Compound  Functional  Remark  Work of separation [J/m²]
In (101) in contact with PtCoO2 (01−12) (delafossite type)  ML-r2SCAN+rVV10  this method failed a lab check  1.8
Fe (110) in contact with PbO (001) (litharge type)  ML-r2SCAN+rVV10  this method failed a lab check  1.0